# Predictions of a model fitted to DFT for possibly hypothetical materials (not calculations)

ML-r2SCAN+rVV10 run on P4/nmm SrHCl(001) on Cm ScAl3N4(010) [wurtzite (11-20)] finished: interface dipole potential step ΔV = -0.1 eV
ML-r2SCAN+rVV10 run on monoclinic ZrSe3(101) on rhombohedral ZnTiO3(10-14) finished: interface dipole potential step ΔV = 0.1 eV
ML-r2SCAN+rVV10 run on cubic CaF2(110) on orthorhombic BaTiO3(100) finished: interface dipole potential step ΔV = -1.2 eV
ML-r2SCAN+rVV10 run on rhombohedral Sb2Te3(0001) on trigonal Mg3Sb2(10-11) finished: interface dipole potential step ΔV = 0.4 eV
ML-r2SCAN+rVV10 run on cubic BaF2(110) on tetragonal HgCdTe2(100) [zincblende (110)] finished: interface dipole potential step ΔV = -1.5 eV
ML-r2SCAN+rVV10 run on trigonal MgCl2(0001) on cubic SrS(100), fit 2 finished: interface dipole potential step ΔV = -0.2 eV
ML-r2SCAN+rVV10 run on Pnnm Zr2Se(010) on R-3 MgTiO3(0001) finished: interface dipole potential step ΔV = 1.5 eV
ML-r2SCAN+rVV10 run on cubic CsH(100) on cubic K2S(111) finished: interface dipole potential step ΔV = 0.1 eV